crystalline TiAlN2 on top of a-HfSiO4 by ML-r2SCAN (remark: a learned potential made the glass; this method failed a lab check) → effective metal work function 3.70 eV
bilayer Nb2CS2 by ML-r2SCAN+rVV10 (remark: this method failed a lab check) → interfacial work of separation 0.384 J m-2
Co2GeO3(110) slab (space group P-1) by ML-r2SCAN+rVV10 → γ_surf 0.55 J m-2
RhPdSe(101) slab (space group P4/nmm) by ML-r2SCAN → E_ads(H) from r2SCAN -0.35 eV